ML-r2SCAN predicts that Ca$_{2}$TiO$_{4}$ [Pbam] has an electronic part of the relative permittivity at the r²SCAN level of 4.3.
ML-r²SCANh predicts that ordered Zr$_{0.75}$Ti$_{0.25}$O$_{2}$ [P$\bar{4}$3m] has a high-frequency relative permittivity of 5.1.
ML-HSE06 gives SrTe3 [P-421m] a high-frequency relative permittivity of 11.
ML-r2SCAN predicts that Sr$_{2}$Ca$_{2}$HfSnO$_{8}$ [Pnma] has an electronic part of the relative permittivity at the r²SCAN level of 3.7.
ML-HSE06 predicts that BaVO$_{3}$ [C222$_{1}$] has a high-frequency relative permittivity of 5.2.
ML-r²SCAN and r²SCAN+rVV10 gives AgPb$_{2}$PaS$_{5}$ [P$\bar{4}$m2] a high-frequency relative permittivity of 9.
ML-HSE06 predicts that Ti$_{3}$Pt$_{4}$Sb$_{4}$ [I$\bar{4}$2m] has a high-frequency relative permittivity of 16.
ML-HSE06 gives CoSb2F12 [C2] a high-frequency relative permittivity of 2.2.
ML-r2SCAN predicts that LiAt·H$_{2}$O [Pmma] has a high-frequency relative permittivity of 3.4.
ML-HSE06 gives Fe$_{2}$GeO$_{5}$ [Pbcm] a high-frequency relative permittivity of 4.2.
ML-HSE06 gives K$_{8}$Pr$_{8}$SnGe$_{7}$S$_{32}$ [C2/c] a high-frequency relative permittivity of 4.8.
ML-r2SCAN predicts that Mg$_{3}$ZnSb$_{2}$S$_{4}$N$_{8}$ [P2$_{1}$] has an electronic part of the relative permittivity at the r²SCAN level of 5.1.
ML-r2SCAN gives SrAl$_{10}$Se$_{10}$S$_{6}$ [R3m] an electronic part of the relative permittivity at the r²SCAN level of 5.4.
ML-r2SCAN gives CeSbS$_{3}$ [P2$_{1}$2$_{1}$2$_{1}$] an electronic part of the relative permittivity at the r²SCAN level of 9.
ML-HSEsol predicts that Y$_{2}$AgCuO$_{4}$ [I4mm] has a high-frequency relative permittivity of 4.3.
ML-r2SCAN gives Sr$_{6}$Ho$_{2}$Zr$_{2}$S$_{2}$O$_{17}$ [Pc] a high-frequency relative permittivity of 3.9.
ML-r2SCAN predicts that Li$_{2}$BaBr$_{4}$ [Pbam] has an electronic part of the relative permittivity at the r²SCAN level of 3.1.
ML-r²SCAN and r²SCAN+rVV10 predicts that C$_{16}$H$_{12}$CoN$_{8}$ [Pmn2$_{1}$] has a high-frequency relative permittivity of 3.0.
ML-HSE06 gives Cs$_{3}$BiF$_{7}$ [Cm] a high-frequency relative permittivity of 2.3.
ML-HSE06 gives AgInAl$_{4}$Te$_{8}$ [C2] a high-frequency relative permittivity of 7.5.
ML-r2SCAN gives Ca8ZrTi15O40 [Cm] an electronic part of the relative permittivity at the r²SCAN level of 4.5.
ML-r2SCAN gives ordered In$_{0.4}$Ga$_{0.6}$N [P2$_{1}$] an electronic part of the relative permittivity at the r²SCAN level of 6.5.
ML-r2SCAN predicts that SiC6P2H18Br4 [P21/c] has an electronic part of the relative permittivity at the r²SCAN level of 2.9.
ML-HSE06 gives K$_{4}$Fe$_{2}$O$_{5}$ [C2/c] a high-frequency relative permittivity of 3.0.
ML-HSE06, on the structure from r²SCAN+U gives FeScO$_{3}$ [R$\bar{3}$c] a high-frequency relative permittivity of 5.0.
ML-r2SCAN predicts that K$_{2}$Na$_{3}$P$_{3}$O$_{10}$ [C2/c] has an electronic part of the relative permittivity at the r²SCAN level of 2.3.
ML-r2SCAN gives Sn15Te2SeS12 [R-3m] an electronic part of the relative permittivity at the r²SCAN level of 21.
ML-r2SCAN predicts that CaCd$_{2}$P$_{2}$ [P$\bar{3}$m1] has a high-frequency relative permittivity of 10.
ML-r2SCAN gives KDySiO$_{4}$ [Pnma] a high-frequency relative permittivity of 2.9.
ML-r²SCAN+U and HSE06 predicts that HgSiO3 [C2/c] has a high-frequency relative permittivity of 3.3.
ML-r2SCAN predicts that WSi2O7 [P21] has a high-frequency relative permittivity of 3.2.
ML-HSE06 predicts that La$_{3}$Zn$_{3}$Sn$_{2}$SbO$_{14}$ [R3] has a high-frequency relative permittivity of 3.9.